At the ML-r²SCAN level, Ca3LaRh4 (space group R-3m, #166) shows a plasma frequency ωp of 4.99 eV.

According to ML-r²SCAN, YAs4Zn8 (space group C2221, #20) has a plasma frequency ωp of 2.78 eV.

According to ML-r²SCAN, Ca2Au2Ga (space group Immm) has a plasma frequency ωp of 4.70 eV.

At the ML-r²SCAN level, Al2Zn15Cr2Au (space group P-1, #2) shows a plasma frequency ωp of 3.43 eV.

According to ML-r²SCAN, Mn3Pd5 (space group P4/mmm, #123) has a plasma frequency ωp of 4.16 eV.

According to ML-r²SCAN, Sc4Co5Ni2Sn4Ir (space group C2/m, #12) has a plasma frequency ωp of 2.14 eV.

At the ML-r²SCAN level, HfTe2 (space group Fd-3m) shows a plasma frequency ωp of 0.86 eV.

According to ML-r²SCAN, NiGeP3 (space group Cc, #9) has a plasma frequency ωp of 3.05 eV.

At the ML-r²SCAN level, Ba24ZrCdGe3 (space group I4/mmm) shows a plasma frequency ωp of 1.13 eV.

According to ML-r²SCAN, Y2Pd3Au3 (space group Pmmm, #47) has a plasma frequency ωp of 4.27 eV.

At the ML-r²SCAN level, NiIr (space group C2/m, #12) shows a plasma frequency ωp of 4.94 eV.

According to ML-r²SCAN, LaPdPtIn (space group P-62m, #189) has a plasma frequency ωp of 4.20 eV.